Estimates from a network trained on simulations for known or invented materials:

RaCu(PO4)F (space group P3) was studied in ML-r2SCAN+U, where its effective mass of electrons equals 20 mₑ.
amorphous Sn87In7Bi6 oxide was studied in ML-r²SCAN (remark: a learned potential made the glass), where its static dielectric constant equals 15.
Within an ML model of the study of a defect (r2SCAN, against HSE06's band edges, with one trapped carrier's self-interaction removed), Au on Al's site in Ga3AlN4 (space group Pm) (remark: further charges may be stable) is found to have a defect formation energy E_f (EF at midgap, most favorable chemical potentials) of 6.5 eV.
amorphous Sb7Ga6Se53Te34 was studied in ML-r2SCAN+D3 (remark: a learned potential made the glass), where its formation energy per atom (ΔEf) equals 0.0 eV per atom.